Machine-learning estimates, not calculations

Ta<sub>2</sub>Se (001) on a ZrB<sub>12</sub> (100) substrate
functional: surrogate r²SCAN+rVV10
ideal work of separation (W<sub>sep</sub>): 0.66 J/m²

NiSb (10-11) on a Bi<sub>4</sub>Se<sub>3</sub> (0001) substrate
functional: surrogate r²SCAN+rVV10
ideal work of separation (W<sub>sep</sub>): 1.12 J/m²

Ca<sub>3</sub>WO<sub>6</sub> (10-1) on a Ga<sub>2</sub>AsP (100) [zincblende (110)] substrate
functional: surrogate r²SCAN+rVV10
ideal work of separation (W<sub>sep</sub>): 1.22 J/m²

PmPo (100) on a Pt<sub>2</sub>Ge<sub>3</sub> (100) substrate
functional: surrogate r²SCAN+rVV10
ideal work of separation (W<sub>sep</sub>): 1.81 J/m²

Pmmn Cu3Ge(001) on R-3m B13C2(01-12)
functional: surrogate r²SCAN+rVV10
ideal work of separation (W<sub>sep</sub>): 2.94 J/m²

P-3m1 TiTe2(0001) on Pnma LaRhO3(110)
functional: surrogate r²SCAN+rVV10
remark: this method failed a lab check: work of separation
ideal work of separation (W<sub>sep</sub>): 0.72 J/m²

PbS (111) on a HfS<sub>2</sub> (0001) substrate
functional: surrogate r²SCAN+rVV10
ideal work of separation (W<sub>sep</sub>): 0.24 J/m²

HfSi (001) on a LaMg (110) substrate
functional: surrogate r²SCAN+rVV10
ideal work of separation (W<sub>sep</sub>): 2.2 J/m²

Fm-3m Ag(111) on Ibam SiSe2(100)
functional: surrogate r²SCAN+rVV10
remark: this method failed a lab check: work of separation
ideal work of separation (W<sub>sep</sub>): 0.32 J/m²

PrCd (100) on a Si<sub>2</sub>N<sub>2</sub>O (110) substrate
functional: surrogate r²SCAN+rVV10
remark: this method failed a lab check: work of separation
ideal work of separation (W<sub>sep</sub>): 2.56 J/m²

Ti<sub>2</sub>AlN (0001) on a hexagonal ZnS (0001)A [4H polytype] substrate
functional: surrogate r²SCAN+rVV10
remark: this method failed a lab check: work of separation
ideal work of separation (W<sub>sep</sub>): 2.24 J/m²

AlAsO<sub>4</sub> (0001) on an YOF (0001) substrate
functional: surrogate r²SCAN+rVV10
ideal work of separation (W<sub>sep</sub>): 0.87 J/m²

Ag (001)/MoN (0001) (δ-MoN type) stack
functional: surrogate r²SCAN+rVV10
remark: this method has passed no lab check, and failed one on pairs that react
separation work: 1.87 J/m²

Tc (10-11) on a Cs<sub>2</sub>S<sub>3</sub> (110) substrate
functional: surrogate r²SCAN+rVV10
remark: this method failed a lab check: work of separation
ideal work of separation (W<sub>sep</sub>): 1.24 J/m²

Pm-3m Ni3Si(100) on Fm-3m Rh(111)
functional: surrogate r²SCAN+rVV10
ideal work of separation (W<sub>sep</sub>): 5.28 J/m²

TaP (001) on a NbAs (001) substrate
functional: surrogate r²SCAN+rVV10
ideal work of separation (W<sub>sep</sub>): 6.48 J/m²

I4/mmm WSi2(101) on Pnma Sr2Ge(010)
functional: surrogate r²SCAN+rVV10
remark: this method failed a lab check: work of separation
ideal work of separation (W<sub>sep</sub>): 2.02 J/m²

Ru (0001) on a TlSbTe<sub>2</sub> (01-12) substrate
functional: surrogate r²SCAN+rVV10
remark: this method failed a lab check: work of separation
ideal work of separation (W<sub>sep</sub>): 2.1 J/m²

Ag (110) on an YOF (0001) substrate
functional: surrogate r²SCAN+rVV10
remark: this method failed a lab check: work of separation
ideal work of separation (W<sub>sep</sub>): 0.46 J/m²

BaF<sub>2</sub> (110) on a NaHF<sub>2</sub> (11-20) substrate
functional: surrogate r²SCAN+rVV10
ideal work of separation (W<sub>sep</sub>): 0.58 J/m²

hexagonal CdSe (0001)B on a cubic GeTe (111) substrate
functional: surrogate r²SCAN+rVV10
ideal work of separation (W<sub>sep</sub>): 0.86 J/m²

Au (001)/PtSi (011) (MnP type) stack
functional: surrogate r²SCAN+rVV10
remark: this method has passed no lab check, and failed one on pairs that react
separation work: 2.45 J/m²

FeNi (001) on a HfSiO<sub>4</sub> (101) substrate
functional: surrogate r²SCAN+rVV10
remark: this method failed a lab check: work of separation
ideal work of separation (W<sub>sep</sub>): 1.62 J/m²

PtSn<sub>2</sub> (110) on a BaF<sub>2</sub> (110) substrate
functional: surrogate r²SCAN+rVV10
remark: this method failed a lab check: work of separation
ideal work of separation (W<sub>sep</sub>): 0.57 J/m²

FeRh (110) on a Nb<sub>4</sub>N<sub>5</sub> (100) substrate
functional: surrogate r²SCAN+rVV10
ideal work of separation (W<sub>sep</sub>): 2.49 J/m²

Fm-3m YP(100) on Fm-3m RbI(100)
functional: surrogate r²SCAN+rVV10
remark: this method failed a lab check: work of separation
ideal work of separation (W<sub>sep</sub>): 0.26 J/m²

CaO (100) on a cubic GaN (100) substrate
functional: surrogate r²SCAN+rVV10
ideal work of separation (W<sub>sep</sub>): 1.45 J/m²

YGe (111) on a tetragonal YSi<sub>2</sub> (001) substrate
functional: surrogate r²SCAN+rVV10
ideal work of separation (W<sub>sep</sub>): 1.9 J/m²

Hf<sub>3</sub>Te<sub>2</sub> (001) on a Mg (0001) substrate
functional: surrogate r²SCAN+rVV10
ideal work of separation (W<sub>sep</sub>): 0.49 J/m²

TbMg (111) on a Hf<sub>2</sub>N<sub>2</sub>S (0001) substrate
functional: surrogate r²SCAN+rVV10
remark: this method failed a lab check: work of separation
ideal work of separation (W<sub>sep</sub>): 1.92 J/m²

Ti<sub>2</sub>InN (0001) on a NiMnSb (110) substrate
functional: surrogate r²SCAN+rVV10
ideal work of separation (W<sub>sep</sub>): 3.66 J/m²

Ag<sub>2</sub>BaGeS<sub>4</sub> (110) on a MgI<sub>2</sub> (0001) substrate
functional: surrogate r²SCAN+rVV10
ideal work of separation (W<sub>sep</sub>): 0.25 J/m²